Machine-learning estimates, not calculations

A complex of N incorporated on the O sublattice and the vanadium interstitial in β-Ga2O3 (C2/m) was studied in ML-estimated HSE06, where its complex binding energy (N(O)^{0} + vanadium(i)^{2+} → (N(O)–vanadium(i))^{2+}, > 0 is attractive) equals 1.43 eV.
Within estimated HSE06, Bi migration by the vacancy mechanism in Si (Fd-3m) (diamond-cubic, on Si's site, paired with a vacancy of Si, charge 0) is found to have a long-range migration barrier of 1.96 eV.
Interstitial C beside a La atom occupying a Mg site in MgO (Fm-3m) was studied in ML-HSE06 (remark: shallow levels aren't counted), where its charge transition level (+2/+1) below the conduction band minimum equals 3.73 eV.
A defect pair of interstitial vanadium and a Ga-for-In substitution in c-diindium trioxide was studied in estimated HSE06 (remark: shallow levels aren't counted), where its (3+/2+) triple donor level above the valence band equals 2.05 eV.
The Sb_Zn-H_i pair in crystalline InGaZnO4, with Ga and Zn ordered in rows was studied in ML-HSE06 (remark: shallow levels aren't counted), where its transition level above valence band (+4/+3) equals 1.69 eV.
Fe on Hf's site next to interstitial O in monoclinic HfO2 (P21/c) was studied in surrogate HSE06, where its binding energy for all-neutral constituents equals 0.71 eV.
Within estimated HSE06, a complex of Al on the C site and Sn on the Si site in 4H-SiC (P63mc) (remark: shallow levels aren't counted) is found to have a transition level above valence band (+1/0) of 0.98 eV.
Within ML-HSE06, the La_Zr-Co_i pair in monoclinic ZrO2 is found to have a binding energy of the complex formed via La_Zr(-1) + Co_i(+3) → La_Zr–Co_i(+2) of 0.93 eV.
Within ML-predicted HSE06, the As_Zr-Be_Zr pair in HfZrO4 (Pc) (an ordered alloy) (remark: shallow levels aren't counted) is found to have a +1/-1 ionization level above the VBM of 1.29 eV.
Hf in interstitial configuration carrying total charge +4 in ZrSiO4 (zircon-type) was studied in surrogate r2SCAN, where its migration barrier equals 1.18 eV.
Ca on Y's site next to Sc on Y's site in bixbyite Y2O3 was studied in ML-estimated HSE06, where its association energy for Ca_Y(0) + Sc_Y(0) → Ca_Y–Sc_Y(0) equals 0.32 eV.
Ta migration by the interstitial mechanism in Cu2O (Pn-3m) (cuprite, charge +2) was studied in ML-HSE06, where its migration barrier equals 0.86 eV.